{"compound": "Al(110) [Fm-3m]/ZrO2(100) [Pca2_1] stack", "method": "ML-r2SCAN+rVV10 with HSE06 band edges", "remark": "this method failed a lab check", "electron Schottky barrier [eV]": 0.99}